Every entry in this file is a machine-learned estimate of what the listed functional would return, not a calculated or measured result. Some random noise has been added.

Q: What is the estimated HSE06 binding energy (neutral pair relative to its separate neutral parts, positive if bound) for the first-neighbour pair formed by one Te atom in place of a host O atom and Ag at an interstitial site in Cu2O? A: 0.5 eV.
System: the nearest-neighbour pair of Br occupying one O site and a single O vacancy in rutile GeO2; functional: estimated HSE06; neutral-pair binding energy: 0.33 eV.
Applied to the Ge monovacancy and the Co_Ge substitutional defect on neighbouring sites in rutile GeO2, estimated HSE06 gives the pair stabilization energy (energy saved by combining two neutral defects into a neutral complex) as 0.5 eV.
The short answer is that the estimated HSE06 defect-pair binding energy (all species neutral, positive for attraction) for the 1NN complex of H occupying one Mo site with an adsorbed Nb atom in monolayer MoTe2 is about 4.1 eV.
Based on estimated HSE06, the neutral-pair binding energy (positive when the pair is more stable than its separate neutral parts) for interstitial Pd as a nearest neighbour of O at a site normally held by N in wurtzite GaN is estimated at about 1.8 eV.
Going by estimated HSE06, the neutral binding energy (referenced to the two isolated neutral defects, positive if pairing is favoured) for a defect pair in rutile GeO2 with one As atom in place of a host O atom next to Ta at an interstitial site should be 2.4 eV.
Using estimated HSE06, we find that the binding energy for interstitial Al directly beside an extra Co atom between lattice sites in cubic BN (remark: all defects neutral) is 3.59 eV.
This section concerns C occupying one P site immediately neighbouring one Ba atom in place of a host Ga atom in GaP (F-43m), whose neutral complex binding energy in estimated HSE06 is 0.78 eV.
We report the estimated HSE06 association energy (energy released on pairing, with all species neutral) for a defect pair in In2O3 with Zn on the In sublattice next to P substituting for O as about 1.7 eV.
We report the estimated HSE06 pairing energy (isolated neutral defects minus neutral pair, positive if bound) for Ni at an interstitial site next to interstitial Ti in rutile GeO2 as 1.03 eV.
With the estimated HSE06 functional, the pair binding energy for an empty Sb lattice site next to substitutional Al on the Ga site in zinc-blende GaSb (remark: all defects neutral) works out to 0.8 eV.
Evaluating the defect-defect binding energy for AlN containing one Te atom in place of a host N atom and Ru occupying one Al site as nearest neighbours (remark: all defects neutral) with estimated HSE06 gives 2.39 eV.
Estimated HSE06 puts the neutral complex binding energy for Si at a site normally held by O adjacent to an extra Ta atom between lattice sites in monoclinic ZrO2 at 2.5 eV.
Next is a single As atom replacing O in the first coordination shell of an interstitial Au atom in hexagonal La2O3, where estimated HSE06 puts the binding energy (neutral pair relative to its separate neutral parts, positive if bound) at 1.4 eV.
At the estimated HSE06 level, the pair binding energy (energy of the isolated neutral defects minus that of the neutral pair) for interstitial W and Se on the N sublattice side by side in AlN (P63mc) is about 0.1 eV.
Checked the estimated HSE06 pair dissociation energy (energy needed to split the neutral pair into isolated neutral defects) for the nearest-neighbour pair of the Cl interstitial and Pt occupying one Hf site in hafnon, HfSiO4 and got about 3.2 eV.
Here the neutral-state binding energy for Cr on the B sublattice paired with Cl at an interstitial site at nearest-neighbour distance in cubic BN is given by estimated HSE06 as 1.4 eV.
Note that the estimated HSE06 neutral complex binding energy for a single Zn interstitial in the first coordination shell of Hf on the Si sublattice in SiC (P63mc) is 1.2 eV.
